Within ML-r²SCAN, quasi-harmonic to first order, Ca16Ag32Sn2N3 (space group Im-3m) is found to have a mean linear thermal expansion coefficient at room temperature from r2SCAN of 17.8 ppm/°C.
TaNiGa (space group F$\bar{4}$3m) was studied in ML-r²SCAN, quasi-harmonic to first order, where its mean linear thermal expansion coefficient at room temperature from r2SCAN equals 6.8 ppm/°C.
Y9Ga8Fe3Pd12 (space group P-3) was studied in ML-DFT-r2SCAN, where its mean linear CTE at room temperature equals 12.7 ppm/°C.
In24Bi16Sb14P21N5 (space group R3m) was studied in ML-DFT-r2SCAN, where its mean linear CTE at room temperature equals 6.7 ppm/°C.
Within ML-DFT-r2SCAN, Ni$_{5}$PtAl$_{2}$ (space group Pbam) is found to have a mean linear CTE at room temperature of 10.8 ppm/°C.
Within ML-r²SCAN, quasi-harmonic to first order, Zr5GaSn2 (space group I4/mcm) is found to have a mean linear thermal expansion coefficient at room temperature from r2SCAN of 8.5 ppm/°C.
Within ML-DFT-r2SCAN, Cr2OSe (space group P21/m) is found to have a mean linear CTE at room temperature of 11.5 ppm/°C.
Within ML-DFT-r2SCAN, Sc$_{5}$InN$_{4}$ (space group R$\bar{3}$m) is found to have a mean linear CTE at room temperature of 8.4 ppm/°C.
Zr$_{5}$AgP$_{3}$ (space group P6$_{3}$/mcm) was studied in ML-DFT-r2SCAN, where its mean linear CTE at room temperature equals 8.9 ppm/°C.
Within ML-DFT-r2SCAN, La$_{5}$Tl$_{2}$In$_{2}$ (space group Pm) is found to have a mean linear CTE at room temperature of 12.8 ppm/°C.
Within ML-r²SCAN, quasi-harmonic to first order, Be$_{4}$GeSi (space group R$\bar{3}$m) is found to have a mean linear thermal expansion coefficient at room temperature from r2SCAN of 12.5 ppm/°C.
Cd2Zr3O8 (space group P4332) was studied in ML-r²SCAN, quasi-harmonic to first order, where its mean linear thermal expansion coefficient at room temperature from r2SCAN equals 4.0 ppm/°C.